Formula & Symmetry & Case & Functional & Remark & Result \\
\hline
F-43m ZnTe(110) on P63/mmc MoSe2(0001), fit 2 & - & - & ML-r2SCAN+rVV10 with HSE06 band edges & - & valence band lineup (ZnTe measured from MoSe2) -0.09 eV \\
MnI2·2H2O & C2/m, #12 & - & ML-r2SCAN+U & without LO-TO splitting & highest optical phonon frequency at Γ 3537 cm-1 \\
RhAu4In2 & Cmmm, #65 & (010) surface plane & ML-DFT (r2SCAN) & - & workfunction 4.61 eV \\
ordered Cs0.625K0.375Cl & R-3m, #166 & - & ML-r2SCAN+rVV10 & - & formation energy per atom -2.29 eV atom⁻¹ \\
RbScUTlBr6 & P1, #1 & - & ML-r2SCAN+U+rVV10 & - & effective mass of a hole (m*_h) 15.2 m_e \\
sodium tantalate/barium titanate, strained to Ba0.5Sr0.5TiO3 (001) & - & - & an ML model of a dielectric-dependent hybrid + spin-orbit coupling & this method failed a lab check & conduction band lineup (BaTiO3 measured from NaTaO3) -0.51 eV \\
NaAlH2 & Cmcm, #63 & - & ML-DFT (r2SCAN) & - & effective mass of a hole (m*_h) 0.33 m_e \\
In0.75Ga0.25As/In0.125Al0.875As0.9375P0.0625 on In0.25Ga0.75P(001) & - & - & ML-HSE06 + spin-orbit coupling & this method failed a lab check & conduction band lineup (In0.125Al0.875As0.9375P0.0625 measured from In0.75Ga0.25As) 0.49 eV \\
monolayer PbI2 on Nb(110) & - & - & ML-r2SCAN+rVV10 & - & unrelaxed interfacial cleavage energy 2.29 J m⁻² \\
Ra2Mg2SbTeO12 & P1, #1 & - & ML-r2SCAN+U & - & electron effective mass 5.1 m_e \\
CaPt2Ir4 & P4_2/mnm, #136 & - & ML-DFT (PBEsol) & - & rigidity modulus 103 GPa \\
Ca2AlOsO6 & P2_1/c, #14 & at 300 K & ML-DFT (r2SCAN) & - & isotopically pure lattice thermal conductivity 8.2 W/m·K \\
Al2Hg3Ge2Te3Se5 & P1, #1 & (110) surface plane & ML-r2SCAN+D4 & - & valence band maximum below the vacuum level 5.47 eV \\
Ba4GeSiB4O14 & P-4, #81 & - & ML-DFT (r2SCAN) & - & static dielectric constant ε_0 9.9 \\
ruthenium(0001)–zinc blende-structured boron nitride (110) interface & - & - & ML-r2SCAN+rVV10 with HSE06 band edges & - & Schottky barrier to the conduction band 3.23 eV \\
silicon magnesium oxynitride glass (Si0.9Mg0.1O1.01N0.593) & - & - & ML-DFT (r2SCAN) & a learned potential made the glass & predicted band gap (tail states included) 3.58 eV \\